Output of a DFT surrogate for materials that may not exist (not first-principles results)

When Au$_{16}$Zn$_{11}$Mg$_{7}$Ce$_{12}$ (C2) is calculated with ML-r2SCAN, the E$_{f}$ is -0.6 eV per atom.
When interstitial As (As$_{\mathrm{i}}$) in AlK$_{3}$As$_{2}$ (C2/c) is calculated with ML-HSE06 (remark: further charges may be stable), the transition level ε(+/0) measured from the VBM is 0.3 eV.